# Approximate values from a learned model for possibly hypothetical materials

ML-r2SCAN + spin-orbit coupling run on SbO(SO4) (P-1, no. 2) finished: conduction-band spin splitting Δc = 0.0 meV
ML-r2SCAN + spin-orbit coupling run on BaCaAl4Ga4O14 (P-1, no. 2) finished: conduction-band spin splitting Δc = 0.0 meV
ML-r2SCAN + spin-orbit coupling run on AcZrO2N (Pc, no. 7) finished: conduction-band spin splitting Δc = 0.1 meV
ML-r2SCAN + spin-orbit coupling run on Sr3PbSe4 (Pmmm, no. 47) finished: conduction-band spin splitting Δc = 0.0 meV
ML-r2SCAN + spin-orbit coupling run on FrP4N7 (Pnma) finished: conduction-band spin splitting Δc = 0.0 meV
ML-r2SCAN + spin-orbit coupling run on Na9BeZn2F15 (P-3m1, no. 164) finished: conduction-band spin splitting Δc = 0.0 meV
ML-r2SCAN + spin-orbit coupling run on Mg6Ag3SnAu3S13 (P1, no. 1) finished: conduction-band spin splitting Δc = 2.6 meV
ML-r2SCAN + spin-orbit coupling run on Rb5PaO5 (C2/m, no. 12) finished: conduction-band spin splitting Δc = 0.0 meV
ML-r2SCAN + spin-orbit coupling run on RbK3Br8 (P-3m1, no. 164) finished: conduction-band spin splitting Δc = 0.0 meV
ML-r2SCAN + spin-orbit coupling run on KCa2ZrH2S7 (P1) finished: conduction-band spin splitting Δc = 0.1 meV
ML-r2SCAN + spin-orbit coupling run on AgFrSiTe3 (P-1) finished: conduction-band spin splitting Δc = 0.0 meV
ML-r2SCAN + spin-orbit coupling run on LaIrS3 (Pnma, no. 62) finished: conduction-band spin splitting Δc = 0.0 meV
ML-r2SCAN + spin-orbit coupling run on C14H11ClSe2Mg (P2_1, no. 4) finished: conduction-band spin splitting Δc = 0.1 meV
ML-r2SCAN + spin-orbit coupling run on zero-dimensional perovskite Cs4SnBr6 finished: conduction-band spin splitting Δc = 0.0 meV
ML-r2SCAN + spin-orbit coupling run on Ti3Sn2O8 (R-3m) finished: conduction-band spin splitting Δc = 0.0 meV
ML-r2SCAN + spin-orbit coupling run on K2Tl2SnCl6 (C2/m, no. 12) finished: conduction-band spin splitting Δc = 0.0 meV
ML-r2SCAN + spin-orbit coupling run on Tl2SI2Br4 (I4/m, no. 87) finished: conduction-band spin splitting Δc = 0.0 meV
ML-r2SCAN + spin-orbit coupling run on LaMgNpO6 (Cmcm, no. 63) finished: conduction-band spin splitting Δc = 0.0 meV
ML-r2SCAN + spin-orbit coupling run on ZrS2Br2 (C2/m) finished: conduction-band spin splitting Δc = 0.0 meV
ML-r2SCAN + spin-orbit coupling run on C14H11NaO4 (C2/c, no. 15) finished: conduction-band spin splitting Δc = 0.0 meV
ML-r2SCAN + spin-orbit coupling run on K2AuBr7 (I4/mmm, no. 139) finished: conduction-band spin splitting Δc = 0.0 meV
ML-r2SCAN + spin-orbit coupling run on ZnIn2O4 (Fd-3m) finished: conduction-band spin splitting Δc = 0.0 meV
ML-r2SCAN + spin-orbit coupling run on Sr3(BO3)Te (P63/mmc) finished: conduction-band spin splitting Δc = 0.0 meV
ML-r2SCAN + spin-orbit coupling run on Sr20ScIn4H2F52 (P-1) finished: conduction-band spin splitting Δc = 0.0 meV
ML-r2SCAN + spin-orbit coupling run on K2BiMoO4(PO4) (Ibca) finished: conduction-band spin splitting Δc = 0.0 meV
ML-r2SCAN + spin-orbit coupling run on MgGa2TiO6 (Imma) finished: conduction-band spin splitting Δc = 0.0 meV
ML-r2SCAN + spin-orbit coupling run on Cs5Li3BeCr2H16 (R32) finished: conduction-band spin splitting Δc = 0.3 meV
ML-r2SCAN + spin-orbit coupling run on MnAlSi2 (Cmc2_1, no. 36) finished: conduction-band spin splitting Δc = 1.2 meV
ML-r2SCAN + spin-orbit coupling run on Na4ZnF6 (R-3c) finished: conduction-band spin splitting Δc = 0.0 meV
ML-r2SCAN + spin-orbit coupling run on Rb8ZrMo6O24 (C2/m, no. 12) finished: conduction-band spin splitting Δc = 0.0 meV
ML-r2SCAN + spin-orbit coupling run on NaLiV2O6 (P-1) finished: conduction-band spin splitting Δc = 0.0 meV
ML-r2SCAN + spin-orbit coupling run on Ba3SnP4 (Pnma) finished: conduction-band spin splitting Δc = 0.0 meV